Surrogate-model predictions

Compound & Theory & Remark & Work of separation [J/m²] \\
\hline
hexagonal AgCoO$_2$(0001) with a tetragonal Mo$_5$Ge$_3$(110) overlayer & ML-estimated r²SCAN+rVV10 & this method failed a lab check: work of separation & 2.5 \\
trigonal GeO$_2$(10$\bar{1}$1) with a C40 TaGe$_2$(0001) overlayer & ML-estimated r²SCAN+rVV10 & this method failed a lab check: work of separation & 2.09 \\
orthorhombic Ag$_2$SO$_4$(111) with a face-centered cubic Ni(100) overlayer & ML-estimated r²SCAN+rVV10 & this method failed a lab check: work of separation & 1.51 \\
Pm-3m YMg(110) on R-3m Ti5Al2C3(0001) & ML-estimated r²SCAN+rVV10 & - & 2.78 \\
Fm-3m Rh(111) on Fm-3m LaMg3(111) & ML-estimated r²SCAN+rVV10 & - & 3.9 \\
orthorhombic CaAg(001) with a rhombohedral SrSn$_2$As$_2$(0001) overlayer & ML-estimated r²SCAN+rVV10 & - & 1.15 \\
RuAl(110) deposited on HfSi$_2$(111) (C49 type) & ML-estimated r²SCAN+rVV10 & this method has passed no lab check, and failed one on pairs that react & 4.15 \\
RuAl(110) deposited on CaWO$_4$(001) (scheelite type) & ML-estimated r²SCAN+rVV10 & this method failed a lab check: a work of adhesion's change between two substrates & 0.87 \\
stannite Cu$_2$CdGeTe$_4$(103) with a hexagonal TaB$_2$(0001) overlayer & ML-estimated r²SCAN+rVV10 & this method failed a lab check: work of separation & 3.02 \\
Pm-3m TmIn3(110) on Pnma GdScO3(001) & ML-estimated r²SCAN+rVV10 & this method failed a lab check: work of separation & 1.55 \\
orthorhombic SrSi$_6$N$_8$(010) with a cubic GaAs(111)B overlayer & ML-estimated r²SCAN+rVV10 & - & 0.89 \\
Immm V3B4(110) on P63/mmc Co(10-10) & ML-estimated r²SCAN+rVV10 & - & 4.39 \\
Cmc21 BaMgF4(010) on Fd-3m ZnCr2O4(110) & ML-estimated r²SCAN+rVV10 & - & 0.88 \\
tetragonal BaZrN$_2$(001) with a NaCl-type ErAs(100) overlayer & ML-estimated r²SCAN+rVV10 & this method failed a lab check: work of separation & 1.2 \\
cubic ScSe(100) with a tetragonal Ti$_4$O$_5$(101) overlayer & ML-estimated r²SCAN+rVV10 & - & 1.81 \\
CuZn(110) deposited on TiC(001) (rock salt type) & ML-estimated r²SCAN+rVV10 & this method has passed no lab check, and failed one on pairs that react & 2.26 \\
P6/mmm TaB2(10-11) on I4/m Ti5Te4(110) & ML-estimated r²SCAN+rVV10 & - & 1.16 \\
Fd-3m LuRh2(100) on I4/mmm Y2BiO2(001) & ML-estimated r²SCAN+rVV10 & - & 2.97 \\
rhombohedral AgScO$_2$(01$\bar{1}$2) with a cubic Li$_2$Se(110) overlayer & ML-estimated r²SCAN+rVV10 & - & 0.65 \\
trigonal SrSb$_2$O$_6$(11$\bar{2}$0) with a cubic Laves phase ZrW$_2$(111) overlayer & ML-estimated r²SCAN+rVV10 & this method failed a lab check: work of separation & 4.48 \\
orthorhombic perovskite SrRuO$_3$(100) with an orthorhombic CaAg(001) overlayer & ML-estimated r²SCAN+rVV10 & - & 2.86 \\
Al(001) on Mo-ended Mo2B(001) (CuAl2 structure) & ML-estimated r²SCAN+rVV10 & this method has passed no lab check, and failed one on pairs that react & 4.21 \\
orthorhombic BaZnF$_4$(010) with a cubic Fe(110) overlayer & ML-estimated r²SCAN+rVV10 & this method failed a lab check: work of separation & 0.64 \\
Fm-3m SrO(100) on R-3c PrAlO3(11-20) & ML-estimated r²SCAN+rVV10 & - & 0.93 \\
SrGeTeO₆(11-22)/RbLaS₂(0001) & ML-estimated r²SCAN+rVV10 & - & 0.34 \\
CuPd(110) on ZrC(001) (rock salt structure) & ML-estimated r²SCAN+rVV10 & this method has passed no lab check, and failed one on pairs that react & 2.81 \\
Fm-3m Th(111) on I4/mmm NbPd3(112) & ML-estimated r²SCAN+rVV10 & - & 3.44 \\
rhombohedral LaAlO$_3$(01$\bar{1}$2) with a cubic RuS$_2$(100) overlayer & ML-estimated r²SCAN+rVV10 & - & 0.69 \\
cubic NaCl(100) with a CsCl-type YbIn(100) overlayer & ML-estimated r²SCAN+rVV10 & this method failed a lab check: work of separation & 0.6 \\
P6/mmm YSi2(10-10) on Pnma PtSi(011) & ML-estimated r²SCAN+rVV10 & - & 1.81 \\
rhombohedral InSe(0001) with a hexagonal Cr$_2$AlC(0001) overlayer & ML-estimated r²SCAN+rVV10 & this method failed a lab check: work of separation & 1.81 \\
P63/mmc Hf3Al3C5(0001) on Pm-3m TbZn(111) & ML-estimated r²SCAN+rVV10 & - & 2.67 \\